Estimates, from a fitted model

Columns: ML-estimated incompressibility [gigapascals]; ML-estimated Young's modulus [GPa]; ML-estimated ΔH_f [eV per atom]; ML-estimated thermal conductivity κ [W/(m K)]; ML-estimated T_m [K]
Hf4O: 149, 188, -1.23, 17, 2316
Fe0.05Ba0.95OHBr: 30.6, 33.6, -2.18, 1.3, 950
CoYb: 70, 73, -0.17, 16, 1186
Cr4Mn2CuSi2S13: 75, 90, -0.90, 1.8, 1363
orthorhombic Sn2ZnSr (Pnma): 45.9, 61, -0.46, 12, 990
YRh3B0.2C0.8: 200, 197, -0.60, 5.9, 1767
cubic Ir2La2O7 (Fd-3m): 183, 185, -2.30, 3.3, 1874
monoclinic P7O5 (P2_1/c): 16.0, 29.8, -1.13, 5.5, 612
TlPbBrO: 22.7, 25.6, -1.00, 0.73, 794
YbGeF7: 41.9, 69, -3.40, 2.5, 1015
NiSiO3: 141, 200, -2.38, 7.1, 1771
Rh7Fe: 250, 341, -0.03, 71, 1929
LuNdO3: 159, 197, -3.83, 2.4, 2515
GaInCdSe4: 37.1, 48.1, -0.71, 1.7, 1233
KCrGe2O6: 89, 117, -2.12, 3.4, 1640
Ge5Sn5O17: 37.3, 78, -1.79, 7.0, 1100
CrGe2: 118, 206, -0.04, 3.9, 1200
cubic Zn0.96Be0.04Te (F-43m): 52, 62, -0.59, 7.2, 1453
CPtW2: 352, 364, -0.15, 20, 2359
Pt9Mn2Ba: 182, 200, -0.42, 16, 1808
FeRb3Br5: 14.7, 17.5, -1.64, 0.75, 757
TiSiSe: 74, 156, -0.97, 18, 1713
EuRu10: 241, 315, -0.01, 26, 2129
K4BCN: 23.3, 23.1, -0.29, 1.7, 920